# Properties predicted by machine learning for known or invented materials (not simulated directly)

SnCdTa2MgO8 (space group C2/c, no. 15), magnesium hopping between interstitial positions, ion charge: 2, path: the easiest by ML-r2SCAN+U on a learned potential's paths -> migration barrier 1.1 eV
CaF2-type nickel disilicide, silicon hopping between interstitial positions, path: the easiest by ML-r2SCAN on a learned potential's paths -> migration barrier 0.7 eV
Al10La2CdO19 (space group C2, no. 5), cadmium hopping between interstitial positions, ion charge: 2, path: the easiest by ML-HSE06 on a learned potential's paths -> migration barrier 0.8 eV
K2Mg3O4 (space group C2/c), O migration by the vacancy mechanism, charge: -2, path: the easiest by ML-HSE06 on a learned potential's paths -> migration barrier 1.0 eV
Be4B6O12S (space group R3c), B migration by the vacancy mechanism, charge: -1, path: the easiest by ML-HSE06 on a learned potential's paths -> migration barrier 2.4 eV
Sr3In2O6 (space group I4/mmm), O migration by the interstitial mechanism, charge: -2, path: the easiest by ML-r2SCAN on a learned potential's paths -> migration barrier 0.9 eV
Zn2Fe (space group Pma2, no. 28), migration of the zinc vacancy, path: the easiest by ML-r2SCAN on a learned potential's paths -> migration barrier 0.3 eV
Al24LaBa7 (space group I4/mmm, no. 139), migration of the aluminum vacancy, path: the easiest by ML-r2SCAN on a learned potential's paths -> migration barrier 0.7 eV
BAlN2 (space group P-4m2), Al migration by the interstitial mechanism, charge: 3, path: the easiest by ML-HSE06 on a learned potential's paths -> migration barrier 1.5 eV
Sr2O5 (space group P2_1/m, no. 11), migration of the oxygen vacancy, ion charge: -2, path: the easiest by ML-r2SCAN+rVV10 on a learned potential's paths -> migration barrier 0.8 eV
Ba12Sc6Al2CrSe3O20 (space group P-1), Ba migration by the interstitial mechanism, charge: 2, path: the easiest by ML-HSE06 on a learned potential's paths -> migration barrier 1.0 eV
palladium(II) selenide (PdSe) (space group P4_2/m, no. 84), palladium hopping between interstitial positions, ion charge: 2, path: the easiest by ML-HSE06 on a learned potential's paths -> migration barrier 0.6 eV
MgDy2S4 (space group C2/m, no. 12), sulfur hopping between interstitial positions, path: the easiest by ML-r2SCAN+rVV10 on a learned potential's paths -> migration barrier 0.7 eV
GaPdCaN (space group P4/nmm, no. 129), migration of the calcium vacancy, path: the easiest by ML-r2SCAN on a learned potential's paths -> migration barrier 1.5 eV
Ca2Hf3Bi4Pb6O20 (space group P-3m1), Pb migration by the interstitial mechanism, charge: 4, path: the easiest by ML-HSE06 on a learned potential's paths -> migration barrier 0.5 eV
ordered BeTe0.75Se0.25 (space group P-43m, no. 215), migration of the beryllium vacancy, ion charge: 2, path: the easiest by ML-HSE06 on a learned potential's paths -> migration barrier 1.5 eV